{"formula": "Sc6Zn15Ag3As4Rh6", "sg": "R3m", "xc": "ML-r²SCAN", "predicted band gap [eV]": 0.00}
{"formula": "Cd4Se3S", "sg": "Pmn2_1", "case": "Se_i", "xc": "ML-r2SCAN+rVV10 with HSE06 band edges", "remark": "further charges may be stable", "transition level above valence band (+1/0) [eV]": 0.44}